Values estimated by a neural network for known or invented materials (not calculations)

BL YAgH2Se6 / ML-r²SCAN+rVV10 (remark: this method failed a lab check) / work of separation: 0.289 J/m²
bilayer NiC2N2Se2 / ML-r²SCAN+rVV10 (remark: this method failed a lab check) / work of separation: 0.231 J/m²
BL GeAsS / ML-r²SCAN+rVV10 (remark: this method failed a lab check) / work of separation: 0.263 J/m²
BL PtO / ML-r²SCAN+rVV10 (remark: this method failed a lab check) / work of separation: 0.528 J/m²
bilayer TaV2Te3 / ML-r²SCAN+rVV10 (remark: this method failed a lab check) / work of separation: 0.350 J/m²
BL GeO / ML-r²SCAN+rVV10 (remark: this method failed a lab check) / work of separation: 0.439 J/m²
BL CrPSe3 / ML-r²SCAN+rVV10 (remark: this method failed a lab check) / work of separation: 0.287 J/m²
BL TaFeTe4 / ML-r²SCAN+rVV10 (remark: this method failed a lab check) / work of separation: 0.360 J/m²